Neural-network predictions for known or invented materials:

[ML-r2SCAN] amorphous Nb27S73 (remark: a learned potential made the glass): static dielectric constant = 13
[ML-r2SCAN] a-B78Ni17N5 (ρ = 2.484 g/cm³) (remark: a learned potential made the glass): static dielectric constant = 18